Surrogate-model predictions for real and hypothetical materials (not calculations)

α-BiNbO4, N(i) by an ML model of the study of a defect (r²SCAN, against HSE06's band edges) (remark: further charges may be stable) -> defect formation energy at mid-gap under the most favorable growth conditions 4.63 eV
TmNiPt2 (space group Amm2, no. 38), V(Pt)^{×}, Pt-rich conditions by ML-r2SCAN -> energy of formation 1.65 eV